Surrogate-model predictions

Compound & Method & Remark & Result \\
\hline
full-Heusler Co₂MnAl(100) on a cubic Si(100) substrate & ML-r2SCAN+rVV10 & this method failed a lab check: work of separation & interface separation energy 4.34 J/m^2 \\
cubic ScS(100) on a monoclinic TaSb₂(10-1) substrate & ML-r2SCAN+rVV10 & - & interface separation energy 1.1 J/m^2 \\
tetragonal Nb₅Si₃(110) on a monoclinic ZrS₃(001) substrate & ML-r2SCAN+rVV10 & this method failed a lab check: work of separation & interface separation energy 3.11 J/m^2 \\
hexagonal Sc₅Ge₃(0001) on an orthorhombic TiGe₂(010) substrate & ML-r2SCAN+rVV10 & - & interface separation energy 2.42 J/m^2 \\
orthorhombic Ca₃SiO(001) on a tetragonal CuGaS₂(110) substrate & ML-r2SCAN+rVV10 & - & interface separation energy 1.33 J/m^2 \\
hexagonal ScB₂(11-20) on an orthorhombic MoP₂(111) substrate & ML-r2SCAN+rVV10 & - & interface separation energy 3.03 J/m^2 \\
hexagonal BaAg₅(0001) on a cubic K₂PtCl₆(111) substrate & ML-r2SCAN+rVV10 & this method failed a lab check: work of separation & interface separation energy 1.18 J/m^2 \\
orthorhombic Ni₃B(011) on an A15 W(100) substrate & ML-r2SCAN+rVV10 & - & interface separation energy 5.37 J/m^2 \\
P3221 SiO2(10-10) on P21/m ZrSe3(001) & ML-r2SCAN+rVV10 & - & interface separation energy 0.46 J/m^2 \\
tetragonal RbAgO(110) on a tetragonal BaS₃(100) substrate & ML-r2SCAN+rVV10 & - & interface separation energy 0.41 J/m^2 \\
cubic LaRu₂(111) on a cubic Laves phase PrMg₂(111) substrate & ML-r2SCAN+rVV10 & - & interface separation energy 2.47 J/m^2 \\
monoclinic TaAs₂(20-1) on a cubic Na₂Se(110) substrate & ML-r2SCAN+rVV10 & this method failed a lab check: work of separation & interface separation energy 0.7 J/m^2 \\
Ccce AuSn4(001) on P3121 BaZnO2(10-10) & ML-r2SCAN+rVV10 & this method failed a lab check: work of separation & interface separation energy 0.95 J/m^2 \\
cubic LaS(100) on an orthorhombic RuP₂(101) substrate & ML-r2SCAN+rVV10 & this method failed a lab check: work of separation & interface separation energy 2.33 J/m^2 \\
Cmcm TaB(010) on Ibam Ba2ZnBi2(010) & ML-r2SCAN+rVV10 & this method failed a lab check: work of separation & interface separation energy 1.73 J/m^2 \\
Mo(110) bonded to Sc-terminated aluminium diboride-type ScB₂(0001) & ML-r2SCAN+rVV10 & this method has passed no lab check, and failed one on pairs that react & work of interfacial separation per unit area 3.73 J/m^2 \\
hexagonal Hf₅Ge₃(10-10) on a CsCl-type PrMg(100) substrate & ML-r2SCAN+rVV10 & - & interface separation energy 2.48 J/m^2 \\
orthorhombic CaAg(001) on a body-centered tetragonal Pa(110) substrate & ML-r2SCAN+rVV10 & - & interface separation energy 2.11 J/m^2 \\
C2221 Y3TaO7(100) on F-43m InAs(110) & ML-r2SCAN+rVV10 & - & interface separation energy 0.74 J/m^2 \\
cubic TiRu(110) on an orthorhombic perovskite GdGaO₃(100) substrate & ML-r2SCAN+rVV10 & this method failed a lab check: work of separation & interface separation energy 2.86 J/m^2 \\
hexagonal MnAs(10-11) on a cubic Nb₃Ge(111) substrate & ML-r2SCAN+rVV10 & - & interface separation energy 3 J/m^2 \\
P4/nmm PaAs2(001) on Pnma NiGe(001) & ML-r2SCAN+rVV10 & - & interface separation energy 1.35 J/m^2 \\
β-Zr₂N₂S(0001) on a cubic MgS(100) substrate & ML-r2SCAN+rVV10 & - & interface separation energy 0.51 J/m^2 \\
monoclinic NbAs₂(001) on an orthorhombic CrB(111) substrate & ML-r2SCAN+rVV10 & - & interface separation energy 3.41 J/m^2 \\
cubic Ag₂O(110) on a rhombohedral FeBO₃(10-11) substrate & ML-r2SCAN+rVV10 & - & interface separation energy 1.3 J/m^2 \\
Ag(001) bonded to rutile-type MgF₂(101) & ML-r2SCAN+rVV10 & this method failed a lab check: a work of adhesion's change between two substrates & work of interfacial separation per unit area 0.45 J/m^2 \\
β-Co(110) on a cubic pyrochlore Ca₂Ta₂O₇(110) substrate & ML-r2SCAN+rVV10 & this method failed a lab check: work of separation & interface separation energy 0.94 J/m^2 \\
monoclinic Ba₃As₁₄(010) on a ReO3-type UO₃(110) substrate & ML-r2SCAN+rVV10 & - & interface separation energy 0.64 J/m^2 \\
hexagonal Cr₂AlC(10-10) on a cubic Xe(100) substrate & ML-r2SCAN+rVV10 & this method failed a lab check: work of separation & interface separation energy 0.2 J/m^2 \\
cubic SrMg(100) on a cubic CdTe(100) substrate & ML-r2SCAN+rVV10 & this method failed a lab check: work of separation & interface separation energy 1.41 J/m^2 \\
orthorhombic GeS(100) on a tetragonal GeO₂(101) substrate & ML-r2SCAN+rVV10 & - & interface separation energy 0.44 J/m^2 \\
Pt(001) on Sc2Si2O7(110) (thortveitite structure) & ML-r2SCAN+rVV10 & this method failed a lab check: a work of adhesion's change between two substrates & work of interfacial separation per unit area 0.95 J/m^2 \\